Surrogate-model predictions

Q: What does ML-estimated HSE06 give for the nearest-neighbour configuration of the Zr-on-Sc substitution and a single Na interstitial in cubic Sc2O3 (Ia-3)?
A: The charge-conserving binding energy for Zr_Sc(-1) + Na_i(0) → Zr_Sc–Na_i(-1) is 0.48 eV.

Q: What does ML-predicted HSE06 give for the As_O-In_Hf complex in HfO2 (Pca21)?
A: The binding energy (positive if they attract) (As_O(+3) + In_Hf(-1) → As_O–In_Hf(+2)) is 1.16 eV.

Task: estimate the ML-HSE06 result for Ga on O's site next to Ti on Zr's site in monoclinic ZrO2.
Answer: binding energy of the complex formed via Ga_O(0) + Ti_Zr(0) → Ga_O–Ti_Zr(0) 1.1 eV

Q: What does ML-HSE06 give for the 1NN complex of a vacancy left by a missing O atom with the Se_O substitutional defect in bixbyite In2O3 (Ia-3)?
A: The equilibrium binding energy at mid-gap is 0.58 eV.